Approximate values from a learned model for materials that may not exist (not calculations).

La$_2$EuS$_4$ in No. 122 by ML-DFT (r2SCAN) -> vibrational free energy (600 K) -161 meV/atom
Co2(PO4)Cl in P4/n by ML-r²SCAN+U -> vibrational free energy (600 K) -40 meV/atom
Na3Cr3TiO8 in R-3m by ML-DFT (r2SCAN) -> vibrational free energy (600 K) -29 meV/atom
SbPO3 in P21/c by ML-r²SCAN+rVV10 -> vibrational free energy (600 K) -40 meV/atom
Na7Ca14Bi8IrO46 in I-4m2 by ML-DFT (r2SCAN) -> vibrational free energy (600 K) -70 meV/atom
KLi$_6$(BO$_3$)$_2$F in No. 2 by ML-DFT (r2SCAN) -> vibrational free energy (600 K) -4 meV/atom
La$_2$Cu$_2$Se$_3$S in No. 4 by ML-DFT (r2SCAN) -> vibrational free energy (600 K) -195 meV/atom
BaCa$_2$SbN in No. 221 by ML-r²SCAN+rVV10 -> vibrational free energy (600 K) -166 meV/atom
ZnMgS$_2$ in No. 31 by ML-DFT (r2SCAN) -> vibrational free energy (600 K) -113 meV/atom
SrFe$_3$Si$_2$Bi$_2$O$_{12}$ in No. 62 by ML-r²SCAN+U -> vibrational free energy (600 K) -48 meV/atom
Sr4Cr3O9 in I-4 by ML-r²SCAN+U -> vibrational free energy (600 K) -68 meV/atom
Ca$_3$TiO$_5$ in No. 127 by ML-DFT (r2SCAN) -> vibrational free energy (600 K) -56 meV/atom
Sr3Cr2O6 in I4/mmm by ML-r²SCAN+U -> vibrational free energy (600 K) -71 meV/atom
RbErW$_2$O$_8$ in No. 15 by ML-DFT (r2SCAN) -> vibrational free energy (600 K) -57 meV/atom
Zn$_4$PS$_2$Br in No. 82 by ML-DFT (r2SCAN) -> vibrational free energy (600 K) -153 meV/atom
Cd2La2O5 in P-1 by ML-DFT (r2SCAN) -> vibrational free energy (600 K) -113 meV/atom
Cu$_2$SO$_4$ in No. 70 by ML-r²SCAN+rVV10 -> vibrational free energy (600 K) -54 meV/atom
K$_2$AgNbO$_4$ in No. 70 by ML-r²SCAN+rVV10 -> vibrational free energy (600 K) -124 meV/atom
BaBeZnSe$_2$O$_8$ in No. 12 by ML-DFT (r2SCAN) -> vibrational free energy (600 K) -53 meV/atom
Ti$_2$CO in No. 160 by ML-DFT (r2SCAN) -> vibrational free energy (600 K) -12 meV/atom
GdMg2Be2Zn4PS12 in P-1 by ML-DFT (r2SCAN) -> vibrational free energy (600 K) -105 meV/atom
Zn4Si2O7(OH)2 in Cmc21 by ML-DFT (r2SCAN) -> vibrational free energy (600 K) 5 meV/atom
Au$_2$SbSe$_3$ in No. 1 by ML-r²SCAN+rVV10 -> vibrational free energy (600 K) -234 meV/atom
SrIrTeO$_6$ in No. 149 by ML-DFT (r2SCAN) -> vibrational free energy (600 K) -50 meV/atom
Ca2Pd2Sb in C2/c by ML-DFT (r2SCAN) -> vibrational free energy (600 K) -198 meV/atom
Ag$_2$SiS$_3$ in No. 14 by ML-DFT (r2SCAN) -> vibrational free energy (600 K) -161 meV/atom
Be3Nb2O8 in P-1 by ML-DFT (r2SCAN) -> vibrational free energy (600 K) 13 meV/atom
Pb$_3$Sb$_2$O in No. 55 by ML-r²SCAN+rVV10 -> vibrational free energy (600 K) -244 meV/atom
BaCaF$_4$ in No. 141 by ML-DFT (r2SCAN) -> vibrational free energy (600 K) -121 meV/atom
Ca$_3$PbS$_4$ in No. 123 by ML-r²SCAN+rVV10 -> vibrational free energy (600 K) -149 meV/atom
Zn3GaRhO6 in R3m by ML-DFT (r2SCAN) -> vibrational free energy (600 K) -44 meV/atom
MgS$_2$ in No. 140 by ML-DFT (r2SCAN) -> vibrational free energy (600 K) -95 meV/atom